Estimates, from a fitted model

# ML-estimated atomic volume [Å^3]; ML-estimated highest phonon frequency [cm-1]; ML-estimated ΔH_f [eV/atom]; ML-estimated bulk modulus [GPa]; ML-estimated Debye temperature θ_D [K]
Fe₉H₄Os₃IO: 11.46 957 -0.12 141 340
In₀.₁₆Se₂Sn₀.₈₄: 26.4 245 -0.43 32.3 180
Ca4Ir3O10: 11.84 664 -2.08 163 390
NaCa2NO2: 14.45 902 -2.02 70 470
CeFe₄C₁₂: 10.18 1316 0.07 158 590
K₂ZnSe₈Sn₃: 30.1 270 -0.74 19.6 160
SrRhF₅: 13.91 596 -2.82 47.7 300
RbMgFeO₃: 15.46 720 -2.17 66 380
BaLa₃B₁₂C₆: 11.34 1325 -0.44 149 620
Ti₃Sn: 17.93 283 -0.38 111 300
Cu₂CO₃F₂: 10.92 1744 -1.46 65 400
In₂Ag₂H₁₆C₄S₇N₂: 13.41 2835 -0.24 15.6 220
Rb2H2RuO5 (P212121): 15.67 2048 -1.36 22.4 210
RbHOF: 15.79 2603 -1.75 21.6 210
NNdS₁₁Sr₅: 24.3 701 -1.66 47.8 270
Li13S21Fe6: 19.09 443 -0.96 38.3 300